# Properties predicted by machine learning

With ML-HSE06 hybrid DFT, we obtain for Ge3O15Sr6Te2 (P4/n) a predicted band gap Eg of 2.95 eV.
With ML-r2SCAN meta-GGA, we obtain for AlC4Hf6 (Cmcm) a predicted band gap Eg of 0.00 eV.